Estimates, from a fitted model

# ML-estimated unit-cell parameter a [nm]; ML-estimated formation enthalpy [eV/atom]
Fm-3m In6Al2LaN8, 0.63 -0.57
P4/mmm ZrZn3, 0.391 -0.36
Fm-3m Na2MnZnC6N6, 0.97 -0.11
R-3m RbSb0.15Sm0.85Se2, 0.495 -1.75
R-3 Na2ReCl6, 0.82 -1.40
Fd-3m NaMn1.86V0.14O4, 0.97 -2.07
I4/mcm Si4CoBi2, 0.74 -0.03
P63/mmc Au2Pd3, 0.331 -0.08
Im-3m Na0.2Rb0.8, 0.67 0.03
Pn-3 HgY6Cl14, 1.12 -2.32
Fm-3m Sc1.4Ir2In0.6, 0.67 -0.85
I-42d Cu0.88Ga0.815Si0.0085Ge0.1615S2, 0.556 -0.69
Fm-3m Pb0.516Cd0.398Mn0.068Sr0.017F2, 0.63 -2.46
Im-3m Lu4Ga6Ru7, 0.75 -0.56
P63/mmc Ba3CeMn2O9, 0.585 -2.93
I-4 BeWO4, 0.582 -2.47